Output of a DFT surrogate for possibly hypothetical materials

With ML-r²SCAN+rVV10, we obtain for monoclinic Ir₂Sb₂TeS (P2₁) an incompressibility of 146 GPa.
With ML-DD-RSH-CAM with spin-orbit coupling, we obtain for C8H6CaO5 (P21/c) a predicted Eg of 6.67 eV.
With ML-r²SCAN+rVV10 with HSE06 band edges, we obtain for tellurium dioxide (100) covered by ruthenium (0001) an n-type barrier height of 2.05 eV.
Calculations on the iridium–zirconium anti-site defect pair in tetragonal Ca₂ZrIrO₆ (I4/m) (charge: 0) with ML-r2SCAN meta-GGA yield a swap energy ΔE_swap for two nearby atoms of 0.51 eV.
With ML-r2SCAN meta-GGA, we obtain for SiLuBOx glass (Si:Lu:B = 39:33:28) (remark: a learned potential made the glass) a static dielectric constant of 7.20.
With ML-r²SCAN+rVV10, we obtain for the (1 0 0) monoclinic K₂CeNpTe₄ surface (P2/m) an ionization potential (IP) of 2.85 eV.
Calculations on the (0 0 1) triclinic CsHS₆ surface (P-1) with ML-r2SCAN meta-GGA yield an ionization potential (IP) of 4.80 eV.
With ML-r²SCAN+rVV10 with HSE06 band edges, we obtain for R-3m LiRhO₂ (10-14) covered by P6/mmm yttrium disilicide (11-20) (remark: this method failed a lab check) an n-type barrier height of 1.62 eV.
Calculations on the (0 0 1) monoclinic Na₂Ge₂O₅ surface (P2₁/c) (from the bulk band edges) with ML-r2SCAN meta-GGA yield an ionization potential (IP) of 5.44 eV.
With ML-r2SCAN meta-GGA, we obtain for orthorhombic Mn₂CoIn (Imm2) a plasma frequency ωp of 2.23 eV.
Calculations on tetragonal RaLa₂Fe₂O₇ (I4/mmm) with ML-r²SCAN+U (remark: without LO-TO splitting) yield a highest optical phonon frequency at Γ of 615 cm^-1.
Calculations on a Ge(Sb) center in cubic Y₃Cu₃Sb₄ (I-43d) with ML-r²SCAN with HSE06 band edges (remark: further charges may be stable) yield a (-/0) CTL above the VBM of 0.00 eV.